Surrogate-model predictions.

We ran ML-r2SCAN+rVV10 with HSE06 band edges on a Cd vacancy in orthorhombic BeCd₂Te₃ (Cmc2₁, no. 36) (at the allowed chemical potentials that minimize its formation energy) (remark: further charges may be stable) and found that its defect formation energy at mid-gap is 0.4 eV.
When cubic Fe₄AlSiO₈ (P2₁3, no. 198) is calculated with ML-r2SCAN, the shear modulus is 74 GPa.
We ran ML-r2SCAN on calcium zincate (CaZn₂(OH)₆·2H₂O) and found that its effective mass of holes is 10 m₀.
We ran ML-r2SCAN on rhombohedral NaAl₃CdO₆ (R3̄m, no. 166) and found that its ion-clamped dielectric constant is 3.2.
We ran ML-r2SCAN on tetragonal Ba₂SrZnP₂F₂ (P4/mmm, no. 123) and found that its ΔE_f is -2.3 eV/atom.
We ran ML-PBEsol on monoclinic Cu₂InF₆ (C2/m, no. 12) and found that its compression modulus is 60 GPa.
We ran an ML model of a dielectric-dependent hybrid+SOC on the β-Al₀.₂₅In₀.₂₅Ga₁.₅O₃/β-(AlₓGa₁₋ₓ)₂O₃ (x = 0.25) heterojunction, strained to β-In₀.₂₅Ga₁.₇₅O₃ (2̄01) (remark: this method failed a lab check) and found that its valence band offset E_v(first layer) − E_v(second layer) is 0.1 eV.
When the (11-20) surface of Ti5AgGa3 (P63/mcm) is calculated with ML-r2SCAN, the E_vac − E_F is 4.3 eV.
We ran ML-r2SCAN on amorphous Al₂₅As₉Sb₂₄Se₄₂ (remark: a learned potential made the glass) and found that its total dielectric constant (electronic + ionic) is 17.
We ran ML-r2SCAN+rVV10 on triclinic Rb₄SrNpTa₂S₁₀ (P1, no. 1) and found that its effective mass of holes is 6 m₀.
We ran ML-r2SCAN+rVV10 on bilayer VRuTe4 (remark: this method failed a lab check) and found that its separation energy per unit area is 0.38 J m-2.
When Sr4SnSb6Se2O25 (P1) is calculated with ML-r2SCAN, the static dielectric constant κ is 11.
When the (010) surface of MgTa2Co3Sb3 (Cc) is calculated with ML-r2SCAN+rVV10, the ionisation energy is 4.3 eV.
We ran ML-r2SCAN on orthorhombic Li₂HfMoN₄ (Pmn2₁, no. 31) and found that its shear modulus is 47 GPa.
When the largely disordered MgSr–a-Al₂O₃ interface, with 4.5 interfacial O atoms per nm² is calculated with ML-r2SCAN (remark: a learned potential made the glass; this method failed a lab check), the metal gate effective work function is 3.1 eV.
We ran ML-HSE06 on Y2AlTiO5N (I4mm) and found that its ΔE_f is -3.1 eV/atom.